# Learned estimates of DFT results for known or invented materials (not first-principles results)

1. Cu2GaAlO4 (P-3m1), F on O's site, in the growth that favours it most: ML-r2SCAN with HSE06 band edges (remark: further charges may be stable) formation energy with Fermi level in mid gap 1.99 eV
2. Ba3Ta4O9 (R-3m), interstitial Ta, in the growth that favours it most: ML-r2SCAN with HSE06 band edges (remark: further charges may be stable) formation energy with Fermi level in mid gap 5.07 eV
3. rhombohedral lanthanum gallate (R-3c), interstitial Ni (Ni_i), at the chemical potential limit most favorable to the defect: ML-r2SCAN with HSE06 band edges (remark: further charges may be stable) formation energy with Fermi level in mid gap 3.93 eV
4. monoclinic Ga4GeO8 (C2/m), Mg at the Ga position (Mg_Ga), at the chemical potential limit most favorable to the defect: ML-r2SCAN with HSE06 band edges (remark: further charges may be stable) formation energy with Fermi level in mid gap 0.97 eV
5. monoclinic Be2Si2AsP3 (C2), Li at the Be position (Li_Be), at the chemical potential limit most favorable to the defect: ML-r2SCAN with HSE06 band edges (remark: further charges may be stable) formation energy with Fermi level in mid gap 1.08 eV
6. Hf3ZrO8 (I-42m), interstitial Fe: an ML model of the study of a defect (r2SCAN, against HSE06's band edges) (remark: further charges may be stable) defect's formation energy in mid-gap, under the growth that favours it 2.26 eV
7. orthorhombic Dy3S2Cl5 (Pnma), interstitial H (H_i): an ML model of the study of a defect (r2SCAN+rVV10, against HSE06's band edges) (remark: further charges may be stable) defect's formation energy in mid-gap, under the growth that favours it 1.65 eV
8. orthorhombic Cs4Mg3Cd3Te8 (I222), Fe at the Mg position (Fe_Mg): an ML model of the study of a defect (r2SCAN+rVV10, against HSE06's band edges) (remark: further charges may be stable) defect's formation energy in mid-gap, under the growth that favours it 0.43 eV
9. cubic hafnium disulphide (Fd-3m), Ho at the Hf position (Ho_Hf), at the chemical potential limit most favorable to the defect: ML-r2SCAN with HSE06 band edges (remark: further charges may be stable) formation energy with Fermi level in mid gap 0.96 eV
10. cubic copper vanadium selenide (P-43m), Cr at the Cu position (Cr_Cu), at the chemical potential limit most favorable to the defect: ML-r2SCAN with HSE06 band edges (remark: further charges may be stable) formation energy with Fermi level in mid gap 1.16 eV
11. C7H13N5 (R-3c), H on N's site, in the growth that favours it most: ML-r2SCAN with HSE06 band edges (remark: further charges may be stable) formation energy with Fermi level in mid gap 0.88 eV
12. tetragonal C19H16O (P-4b2), H vacancy defect (v_H), at the chemical potential limit most favorable to the defect: ML-r2SCAN with HSE06 band edges (remark: further charges may be stable) formation energy with Fermi level in mid gap 1.82 eV
13. GaNbO4 (C2/m), Cl on O's site, in the growth that favours it most: ML-r2SCAN with HSE06 band edges (remark: further charges may be stable) formation energy with Fermi level in mid gap 0.62 eV
14. orthorhombic aluminium tantalate (Pbcn), Ni at the Al position (Ni_Al): an ML model of the study of a defect (r2SCAN, against HSE06's band edges) (remark: further charges may be stable) defect's formation energy in mid-gap, under the growth that favours it 0.34 eV
15. monoclinic InAl2P3 (Cc), Si at the Al position (Si_Al): an ML model of the study of a defect (r2SCAN, against HSE06's band edges) (remark: further charges may be stable) defect's formation energy in mid-gap, under the growth that favours it 0.03 eV
16. monoclinic ZnGeF4 (P21), Ge antisite on the F site (Ge_F), at the chemical potential limit most favorable to the defect: ML-r2SCAN with HSE06 band edges (remark: further charges may be stable) formation energy with Fermi level in mid gap 2.24 eV
17. rhombohedral Tl2CaTe2 (R-3m), interstitial H (H_i): an ML model of the study of a defect (r2SCAN, against HSE06's band edges) (remark: further charges may be stable) defect's formation energy in mid-gap, under the growth that favours it 1.24 eV
18. cubic Ga8SbAs7 (F-43m), As vacancy defect (v_As), at the chemical potential limit most favorable to the defect: ML-r2SCAN with HSE06 band edges (remark: further charges may be stable) formation energy with Fermi level in mid gap 2.39 eV
19. Ba7CaScAlGe3O25 (P-1), O vacancy, in the growth that favours it most: ML-r2SCAN with HSE06 band edges (remark: further charges may be stable) formation energy with Fermi level in mid gap 0.32 eV
20. cubic Mg3CdTe4 (P-43m), interstitial Te (Te_i), at the chemical potential limit most favorable to the defect: ML-r2SCAN+rVV10 with HSE06 band edges (remark: further charges may be stable) formation energy with Fermi level in mid gap 1.67 eV
21. orthorhombic HgBeS2 (Pna21), S antisite on the Hg site (S_Hg), at the chemical potential limit most favorable to the defect: ML-r2SCAN with HSE06 band edges (remark: further charges may be stable) formation energy with Fermi level in mid gap 1.85 eV
22. cubic Ga3AlN4 (P-43m), Br at the N position (Br_N), at the chemical potential limit most favorable to the defect: ML-r2SCAN with HSE06 band edges (remark: further charges may be stable) formation energy with Fermi level in mid gap 3.81 eV
23. monoclinic lutetium tantalate (P2/c), Sr at the Lu position (Sr_Lu): an ML model of the study of a defect (r2SCAN, against HSE06's band edges, with one trapped carrier's self-interaction removed) (remark: further charges may be stable) defect's formation energy in mid-gap, under the growth that favours it 0.50 eV
24. SrMg2S3 (P-3m1), Li on Mg's site, in the growth that favours it most: ML-r2SCAN with HSE06 band edges (remark: further charges may be stable) formation energy with Fermi level in mid gap -0.40 eV
25. C6H16N2O6 (P21), N vacancy, in the growth that favours it most: ML-r2SCAN with HSE06 band edges (remark: further charges may be stable) formation energy with Fermi level in mid gap 1.90 eV
26. monoclinic KNaZnAs2O7 (P21/c), O vacancy defect (v_O), at the chemical potential limit most favorable to the defect: ML-r2SCAN with HSE06 band edges (remark: further charges may be stable) formation energy with Fermi level in mid gap 0.64 eV
27. Zn4O(AsO4)2 (P21/c), interstitial H, in the growth that favours it most: ML-r2SCAN with HSE06 band edges (remark: further charges may be stable) formation energy with Fermi level in mid gap -0.05 eV
28. tetragonal AgIn3P2Te2 (P-4m2), O at the P position (O_P), at the chemical potential limit most favorable to the defect: ML-r2SCAN+rVV10 with HSE06 band edges (remark: further charges may be stable) formation energy with Fermi level in mid gap 2.35 eV
29. HfS3 (Cmcm), Zr on S's site, in the growth that favours it most: ML-r2SCAN+rVV10 with HSE06 band edges (remark: further charges may be stable) formation energy with Fermi level in mid gap 3.20 eV
30. trigonal Cd3SO6 (P-31m), Al at the Cd position (Al_Cd), at the chemical potential limit most favorable to the defect: ML-r2SCAN with HSE06 band edges (remark: further charges may be stable) formation energy with Fermi level in mid gap -0.04 eV
31. Y2HgO4 (C2/m), interstitial H: an ML model of the study of a defect (r2SCAN, against HSE06's band edges) (remark: further charges may be stable) defect's formation energy in mid-gap, under the growth that favours it 0.50 eV
32. orthorhombic bismuth niobate, Ti at the Nb position (Ti_Nb): an ML model of the study of a defect (r2SCAN, against HSE06's band edges) (remark: further charges may be stable) defect's formation energy in mid-gap, under the growth that favours it -0.26 eV